# Machine-learning estimates for real and hypothetical materials (not calculations)

SrY8Zr13Nb8N32 (110) surface (P4/nmm) by ML-r2SCAN => work function 2.5 eV
manganese mononitride (0001) surface (P-31m) by ML-r2SCAN => work function 5.1 eV